According to ML-r2SCAN+rVV10, As3P5 (space group R-3m, no. 166) has a states at Fermi level of 0.12 per eV per atom.
According to ML-r2SCAN+rVV10, Sr2CaGeN (space group P-3m1, no. 164) has an interband ε2 (3 eV) of 7.0.